Predictions of a model fitted to DFT for possibly hypothetical materials (not simulated directly).

rhombohedral Sr4ScO5 (R-3m, no. 166), point defect Va_Sr^×, Sr-rich / ML-r2SCAN / defect formation enthalpy ΔHf: 0.87 eV
tetragonal Si5Te4 (I4/m, no. 87), point defect Va_Si^×, Si-rich / ML-r2SCAN / defect formation enthalpy ΔHf: -0.01 eV
orthorhombic HoFeSi2 (Amm2, no. 38), point defect Va_Si^×, Si-rich / ML-r2SCAN / defect formation enthalpy ΔHf: 1.57 eV
rhombohedral CdDyO2 (R-3m, no. 166), point defect Va_O^×, O-rich / ML-r²SCAN+U / defect formation enthalpy ΔHf: 5.11 eV
tetragonal La2WO6 (P42/mnm, no. 136), point defect Va_La^×, La-rich / ML-r2SCAN / defect formation enthalpy ΔHf: 12.50 eV
orthorhombic CuB31N32 (Imm2, no. 44), point defect Va_B^×, B-rich / ML-r2SCAN / defect formation enthalpy ΔHf: 5.68 eV
monoclinic Ge3Se4 (P21/c, no. 14), point defect Va_Ge^×, Ge-rich / ML-r2SCAN / defect formation enthalpy ΔHf: 1.01 eV
Na2YTlCl8 (P3c1), neutral Tl vacancy, Tl-rich / ML-r²SCAN+rVV10 / defect formation enthalpy ΔHf: 5.24 eV
tetragonal Li2ZnTiO4 (I-42m, no. 121), point defect Va_O^×, O-rich / ML-r2SCAN / defect formation enthalpy ΔHf: 5.57 eV
rhombohedral Y2GeSe (R-3m, no. 166), point defect Va_Se^×, Se-rich / ML-r2SCAN / defect formation enthalpy ΔHf: 5.00 eV
monoclinic BaIrS3 (C2/c, no. 15), point defect Va_Ir^×, Ir-rich / ML-r2SCAN / defect formation enthalpy ΔHf: 1.11 eV
C15H10N2O (P-1), neutral O vacancy, O-rich / ML-r2SCAN / defect formation enthalpy ΔHf: 3.19 eV
YPd3Al2 (P6/mmm), neutral Al vacancy, Al-rich / ML-r2SCAN / defect formation enthalpy ΔHf: 2.04 eV
stannite Cu2ZnSnS4, point defect Va_Sn^×, Sn-rich / ML-r2SCAN / defect formation enthalpy ΔHf: 3.44 eV
Y2Mn2O5 (Pbam), neutral O vacancy, O-rich / ML-r2SCAN / defect formation enthalpy ΔHf: 5.27 eV
monoclinic Ca5Pt2Zn5 (C2/m, no. 12), point defect Va_Zn^×, Zn-rich / ML-r2SCAN / defect formation enthalpy ΔHf: 0.69 eV